ML-HSE06 gives orthorhombic La₂Ca₉O₁₂ [Cmcm, no. 63] a magnetic moment per atom of 0.00 μB/atom.